Mg-Hf-Rh compound MgHfRh2 (Fm-3m), (331) slab; ML-PBEsol; workfunction 4.07 eV
bilayer GaSiS3; ML-r2SCAN+rVV10 (remark: this method failed a lab check); ideal work of separation 0.248 J/m²
tetragonal intermetallic Hf<sub>2</sub>Pd<sub>2</sub>InBi (I-42d, no. 122), Va<sub>Hf</sub><sup>0</sup> defect, Hf-rich; ML-r2SCAN; defect formation energy 3.17 eV
KTa0.5Sb0.5O3/BiGaO3 on Sr0.5Pb0.5TiO3(001); an ML model of a dielectric-dependent hybrid+SOC (remark: this method failed a lab check); E<sub>c</sub>(BiGaO<sub>3</sub>) - E<sub>c</sub>(KTa<sub>0.5</sub>Sb<sub>0.5</sub>O<sub>3</sub>) -0.79 eV
monolayer WSSe (Se side down) on Ca2N; ML-r2SCAN+rVV10; rigid work of separation 1.08 J/m²
crystalline Ru<sub>3</sub>Zr gate on amorphous HfO<sub>2</sub>; ML-r2SCAN (remark: a learned potential made the glass); unrelaxed work of adhesion 3.27 J/m²
ZrN on ZnO(0001); ML-r2SCAN; interfacial energy -2.34 J/m²
orthorhombic intermetallic K<sub>2</sub>PbSnBi<sub>2</sub> (P2<sub>1</sub>2<sub>1</sub>2<sub>1</sub>, no. 19); ML-HSE06; estimated VBM–CBM gap 0.91 eV
CrFeNiPd8 (P-6m2); ML-r2SCAN; room-temperature resistivity 19.7 micro-ohm cm
tetragonal Cs<sub>2</sub>ZnCdAs<sub>2</sub> (cesium zinc cadmium arsenide) (P-4m2, no. 115), (111) surface plane, from the bulk band edges; ML-r2SCAN+rVV10; E<sub>vac</sub> − E<sub>VBM</sub> 2.72 eV
tetragonal Pt<sub>2</sub>RhGe (platinum rhodium germanide) (P4/mmm, no. 123), (113) surface plane; ML-r2SCAN; surface energy γ 1.72 J/m²
monoclinic Mg<sub>2</sub>AlTaN<sub>4</sub> (magnesium aluminum tantalum nitride) (Pc, no. 7), temperature: 300; ML-r2SCAN; lattice contribution to the thermal conductivity at 300 K (directional average, single isotope per element, r2SCAN + BTE) 45 W m⁻¹ K⁻¹
Al<sub>0.375</sub>Ga<sub>0.625</sub>As/In<sub>0.375</sub>Ga<sub>0.625</sub>As heterostructure grown on InP(001); ML-HSE06+SOC (remark: this method failed a lab check); E<sub>v</sub>(Al<sub>0.375</sub>Ga<sub>0.625</sub>As) - E<sub>v</sub>(In<sub>0.375</sub>Ga<sub>0.625</sub>As) -0.08 eV
monoclinic Co<sub>3</sub>GaGe<sub>3</sub> (cobalt gallium germanide) (C2, no. 5); ML-r2SCAN; heat of formation -0.04 eV per atom
VP4 on 6H-SiC(0001); ML-r2SCAN with HSE06 band edges (remark: this method failed a lab check); Φ<sub>Bn</sub> 0.43 eV
CoCu6Ag5 (Immm); ML-r2SCAN; free-carrier plasma frequency 5.67 eV
TaSn<sub>2</sub> deposited on InGaAs<sub>2</sub>(001); ML-r2SCAN; interfacial energy 0.76 J/m²
AgNbO3/La0.5Y0.5Al0.75Sc0.25O3 on KAsO3(001); an ML model of a dielectric-dependent hybrid+SOC (remark: this method failed a lab check); E<sub>v</sub>(AgNbO<sub>3</sub>) - E<sub>v</sub>(La<sub>0.5</sub>Y<sub>0.5</sub>Al<sub>0.75</sub>Sc<sub>0.25</sub>O<sub>3</sub>) 1.00 eV
double perovskite RuLuBa<sub>2</sub>O<sub>6</sub>; ML-r2SCAN; CBM effective mass 0.85 m₀
WMn3Si4 (Pm); ML-r2SCAN; free-carrier plasma frequency 2.21 eV
Pd deposited on O-terminated diamond(001); ML-r2SCAN with HSE06 band edges (remark: this method failed a lab check); Φ<sub>Bn</sub> 2.41 eV
film of NdRhO<sub>3</sub>(001) (Pnma) on InSb(110) (F-43m); ML-r2SCAN+rVV10 with HSE06 band edges (remark: 4f levels left out); E<sub>v</sub>(NdRhO<sub>3</sub>) - E<sub>v</sub>(InSb) -1.08 eV
tetragonal intermetallic YTi<sub>2</sub>Ir<sub>3</sub> (P4/mmm, no. 123); ML-r2SCAN; compression modulus 188 GPa
crystalline W<sub>3</sub>YC<sub>4</sub> gate on amorphous Al<sub>2</sub>O<sub>3</sub>, with 2 O/nm² at the interface; ML-r2SCAN (remark: a learned potential made the glass); unrelaxed work of adhesion 2.64 J/m²